Estimated by a model fitted to DFT

orthorhombic WP₂(010)/cubic TiC(100) by estimated r2SCAN+rVV10 → interfacial work of separation 1.8 J/m²
Fddd TiGe2(111) on I4/mmm Gd2BiO2(103) by estimated r2SCAN+rVV10 → interfacial work of separation 1.02 J/m²
Pnnm CuSe2(010) on R-3m CdCl2(0001) by estimated r2SCAN+rVV10 (remark: this method failed a lab check: work of separation) → interfacial work of separation 0.19 J/m²
Cmcm TaB(010) on P42/mnm RuIn3(001) by estimated r2SCAN+rVV10 (remark: this method failed a lab check: work of separation) → interfacial work of separation 3.64 J/m²
tetragonal CuInSe₂(101)/tetragonal BiOBr(001) by estimated r2SCAN+rVV10 → interfacial work of separation 0.15 J/m²
cubic NiAl(110)/α-Tl(10-10) by estimated r2SCAN+rVV10 → interfacial work of separation 1.39 J/m²
wurtz-stannite AgCd₂GaS₄(110)/wurtz-stannite Cu₂MgSiSe₄(110) by estimated r2SCAN+rVV10 → interfacial work of separation 0.78 J/m²
orthorhombic PtGe(001)/CrB-type NiB(010) by estimated r2SCAN+rVV10 → interfacial work of separation 2.25 J/m²
tetragonal Ir₃Si(001)/orthorhombic LaBO₃(101) by estimated r2SCAN+rVV10 (remark: this method failed a lab check: work of separation) → interfacial work of separation 1.11 J/m²
Fm-3m Ir(111) on C2/c Ta2O5(100) by estimated r2SCAN+rVV10 (remark: this method failed a lab check: work of separation) → interfacial work of separation 1.6 J/m²
cubic InP(110)/cubic CsBr(100) by estimated r2SCAN+rVV10 → interfacial work of separation 0.45 J/m²
body-centered cubic Li(111)/tetragonal TiAl(110) by estimated r2SCAN+rVV10 → interfacial work of separation 1.78 J/m²